Predictions of a model fitted to DFT for materials that may not exist

With ML-DFT-r2SCAN, we obtain for Bi5TiPMoO15 (C2) a hole DOS mass mdh of 6 mₑ.

Calculations on trigonal TiS2 (0001) covered by scheelite-type CaZnF4 (112) with ML-r2SCAN+rVV10 yield an interface dipole of 0.3 eV.

Calculations on ZnCo3SnP2W (I-4) with ML-DFT-r2SCAN yield a maximum phonon gap width Δω_max of 41 cm⁻¹.

Calculations on Ti2TaPd8 (C2/m) with ML-DFT-r2SCAN yield an optical reflectivity R at 550 nm of 55 %.

With ML-r2SCAN+rVV10, we obtain for ordered Ba0.5Ca0.5Se (P63/mmc) a hole DOS mass mdh of 0.8 mₑ.

Calculations on Y3Cu3Sn (Amm2) with ML-DFT-r2SCAN yield a smallest eigenvalue of the unscreened plasma frequency tensor of 2.4 eV.

With ML-DFT-r2SCAN, we obtain for Cr4HfGeP2 (P-6m2) an ε″ (interband, 1.5 eV) of 24.

With ML-DFT-r2SCAN, we obtain for Sr3La4Y8Te5Se10 (P21/c) a cohesive energy of 5.0 eV per atom.